crystal & space group & case & functional & remark & ΔH$_{f}$ (E$_{F}$ = E$_{VBM}$ + E$_{g}$/2) [eV] \\
\hline
Ag3NbSe4 & P-43m & Se vacancy, in the growth that favours it most & ML-r²SCAN with HSE06 band edges & further charges may be stable & 2.28 \\
rocksaline MgMoN$_{2}$ & - & point defect H$_{i}$, in the growth that favours it most & ML-r²SCAN with HSE06 band edges & further charges may be stable & 3.26 \\
La$_{4}$Al$_{2}$O$_{9}$ & P2$_{1}$/c & point defect Ti$_{La}$, in the growth that favours it most & ML-r²SCAN with HSE06 band edges & further charges may be stable & 1.09 \\
Cu$_{3}$NbTe$_{4}$ & P-43m & point defect Ni$_{Cu}$, in the growth that favours it most & ML-r²SCAN+rVV10 with HSE06 band edges & further charges may be stable & 0.64 \\